Surrogate-model predictions

Task: estimate the ML-estimated r²SCAN+rVV10 result for the Bi(0001)/CeO₂(111) (fluorite structure) interface (remark: this method failed a lab check: a work of adhesion's change between two substrates).
Answer: work of separation (WoS) 0.38 J m⁻²

Q: What does ML-estimated r²SCAN+rVV10 give for a film of Fm3̄m Pb(111) on Fm3̄m TbN(100) (remark: this method failed a lab check: work of separation)?
A: The work of interfacial separation is 0.85 J m⁻².

Q: What does ML-estimated r²SCAN+rVV10 give for a film of R3m MoS₂(0001) on Fd3̄m Ge(100)?
A: The work of interfacial separation is 0.44 J m⁻².

Q: What does ML-estimated r²SCAN+rVV10 give for a film of Cmcm BaPd(010) on R3̄m RbLaO₂(0001) (remark: this method failed a lab check: work of separation)?
A: The work of interfacial separation is 0.16 J m⁻².

Task: estimate the ML-estimated r²SCAN+rVV10 result for a film of F4̄3m NiMnSb(110) on R3̄m Ba₃Nb₂O₈(011̄2) (remark: this method failed a lab check: work of separation).
Answer: work of interfacial separation 1.19 J m⁻²

Q: What does ML-estimated r²SCAN+rVV10 give for a film of P6₃/mmc Hf₂S(0001) on P6₃mc BeO(101̄0) (remark: this method failed a lab check: work of separation)?
A: The work of interfacial separation is 1.45 J m⁻².

Task: estimate the ML-estimated r²SCAN+rVV10 result for a film of P6₃/mmc Zr(101̄1) on Pm3̄n Nb₃Sn(111).
Answer: work of interfacial separation 3.6 J m⁻²

Task: estimate the ML-estimated r²SCAN+rVV10 result for a film of P2₁2₁2₁ BaGeO₃(001) on Cmce LaOS(201).
Answer: work of interfacial separation 0.7 J m⁻²

Q: What does ML-estimated r²SCAN+rVV10 give for P213 PtAl(111) on P-3m1 PtTe2(0001)?
A: The work of interfacial separation is 1.73 J m⁻².

Q: What does ML-estimated r²SCAN+rVV10 give for the Zn(0001)/ZnTiO₃(101̄4) (ilmenite structure) interface (remark: this method failed a lab check: a work of adhesion's change between two substrates)?
A: The work of separation (WoS) is 0.63 J m⁻².

Task: estimate the ML-estimated r²SCAN+rVV10 result for a film of I4/mmm Y₂BiO₂(001) on I4̄2d CuBSe₂(110) (remark: this method failed a lab check: work of separation).
Answer: work of interfacial separation 1.89 J m⁻²

Task: estimate the ML-estimated r²SCAN+rVV10 result for a film of Im3̄m W(100) on P4/nmm SnO(001) (remark: this method failed a lab check: work of separation).
Answer: work of interfacial separation 1.56 J m⁻²

Task: estimate the ML-estimated r²SCAN+rVV10 result for a film of I4/mmm Pa(101) on F4̄3m InAs(110) (remark: this method failed a lab check: work of separation).
Answer: work of interfacial separation 2.18 J m⁻²

Task: estimate the ML-estimated r²SCAN+rVV10 result for a film of P6/mmm SrPd₅(112̄1) on P3̄1m CaSb₂O₆(112̄0) (remark: this method failed a lab check: work of separation).
Answer: work of interfacial separation 1.75 J m⁻²

Task: estimate the ML-estimated r²SCAN+rVV10 result for a film of P2₁/c Co₂Al₉(001) on Fm3̄m CoO(100) (remark: this method failed a lab check: work of separation).
Answer: work of interfacial separation 1.55 J m⁻²

Task: estimate the ML-estimated r²SCAN+rVV10 result for a film of P6₃/mmc Ti₃AlC₂(0001) on C2/c Ta₆S(100).
Answer: work of interfacial separation 3.92 J m⁻²

Task: estimate the ML-estimated r²SCAN+rVV10 result for a film of P6₃/mmc V₂GaC(0001) on Fm3̄m Au(110).
Answer: work of interfacial separation 3.64 J m⁻²

Q: What does ML-estimated r²SCAN+rVV10 give for a film of P4/mbm Nb₃Si₂(110) on Pm3̄m PrHg(111)?
A: The work of interfacial separation is 2.76 J m⁻².

Task: estimate the ML-estimated r²SCAN+rVV10 result for a film of Pnnm InS(100) on C2/m Sb₂AsS₂(201̄).
Answer: work of interfacial separation 0.25 J m⁻²

Q: What does ML-estimated r²SCAN+rVV10 give for a film of P4₂/mnm Ti₂N(210) on I4/mmm Ba₂ZnN₂(001) (remark: this method failed a lab check: work of separation)?
A: The work of interfacial separation is 1.62 J m⁻².

Task: estimate the ML-estimated r²SCAN+rVV10 result for Imm2 Cu2GeTe3(010) on Im-3m Mo(110).
Answer: work of interfacial separation 2.45 J m⁻²

Q: What does ML-estimated r²SCAN+rVV10 give for a film of P6̄2m TaN(112̄0) on Pmmn TaNi₃(010)?
A: The work of interfacial separation is 3.56 J m⁻².

Task: estimate the ML-estimated r²SCAN+rVV10 result for the Zn(0001)/LaB₆(111) (calcium hexaboride structure) interface (remark: this method has passed no lab check, and failed one on pairs that react).
Answer: work of separation (WoS) 1.14 J m⁻²

Task: estimate the ML-estimated r²SCAN+rVV10 result for a film of Fm3̄m Co₂MnGa(111) on I4₁md NbAs(001).
Answer: work of interfacial separation 4.88 J m⁻²

Task: estimate the ML-estimated r²SCAN+rVV10 result for a film of Pm3̄m LaPd₃(111) on P6₃/mmc Hf₃Al₃C₅(0001).
Answer: work of interfacial separation 3.1 J m⁻²

Task: estimate the ML-estimated r²SCAN+rVV10 result for I41/amd HfSiO4(101) on P42/mnm GeO2(100).
Answer: work of interfacial separation 0.56 J m⁻²

Q: What does ML-estimated r²SCAN+rVV10 give for a film of Fm3̄m Tl₂PtCl₆(111) on Fm3̄m BaTe(100)?
A: The work of interfacial separation is 0.41 J m⁻².

Task: estimate the ML-estimated r²SCAN+rVV10 result for Pm-3m AuZn(100) on Fm-3m RbBr(100) (remark: this method failed a lab check: work of separation).
Answer: work of interfacial separation 0.4 J m⁻²

Q: What does ML-estimated r²SCAN+rVV10 give for a film of P4̄2₁c Pd₄Se(110) on Fd3̄m YPt₂(100)?
A: The work of interfacial separation is 4.22 J m⁻².

Task: estimate the ML-estimated r²SCAN+rVV10 result for a film of R3̄m PdCoO₂(0001) on I4̄2d SiO₂(100) (remark: this method failed a lab check: work of separation).
Answer: work of interfacial separation 2.61 J m⁻²

Q: What does ML-estimated r²SCAN+rVV10 give for a film of R3̄m HgIn(011̄2) on P2₁/m TaSe₃(001)?
A: The work of interfacial separation is 0.77 J m⁻².

Q: What does ML-estimated r²SCAN+rVV10 give for a film of P2₁/m Ta₂Se₃(101̄) on P3̄m1 SiTe₂(101̄0)?
A: The work of interfacial separation is 0.24 J m⁻².